Surrogate-model predictions

{"formula": "monoclinic ZnGaInO₄", "sg": "No. 10", "case": "K interstitial neighboring Te at the O position, modeled as an ordered alloy", "xc": "surrogate HSE06", "complex binding energy (> 0 is attractive) for Fermi energy at the conduction band edge [eV]": 0.21}
{"formula": "wurtzite ZnO", "sg": "P63mc", "case": "Re on Zn's site next to a vacancy of Zn", "xc": "surrogate HSE06", "complex binding energy (> 0 is attractive) for Fermi energy at mid-gap [eV]": 2.98}